Neural-network predictions for materials that may not exist (not simulated directly):

Ba<sub>2</sub>Mg(BO<sub>3</sub>)<sub>2</sub> (R-3m, #166), silicon-on-boron substitution (Si<sub>B</sub>) / ML-DFT-HSE06 (remark: further charges may be stable) / ε(+1/0) − E<sub>v</sub> 3.39 eV
amorphous Sn52Si42W6 oxide / ML-DFT-r2SCAN (remark: a learned potential made the glass) / dielectric constant κ (static) 8.8
RbNbSBr4 (C2) / ML-DFT-r2SCAN / shear modulus G 5.4 GPa
Zr<sub>2</sub>Ti<sub>3</sub>Ru<sub>4</sub>O<sub>18</sub> (P2<sub>1</sub>, #4) / ML-DFT-r2SCAN / E<sub>form</sub> -2.43 eV per atom
Sc<sub>4</sub>Ti<sub>2</sub>Al<sub>2</sub>CrAgIr<sub>10</sub> (R3, #146) / ML-DFT-r2SCAN / bulk modulus B 214 GPa
Hg<sub>2</sub>Pd<sub>3</sub>Se<sub>4</sub> (P-1, #2) / ML-DFT-HSE06 / predicted electronic band gap 0.12 eV
Pr2TaO4(PO4) (I-4m2), (100) surface / ML-DFT-r2SCAN / E<sub>ads</sub>(O) from r2SCAN 2.94 eV
InP (110)/Lu<sub>2</sub>Ti<sub>2</sub>O<sub>7</sub> (100) heterointerface / ML-r2SCAN+rVV10 with HSE06 band edges / band offset VBM(InP) − VBM(Lu<sub>2</sub>Ti<sub>2</sub>O<sub>7</sub>) 2.47 eV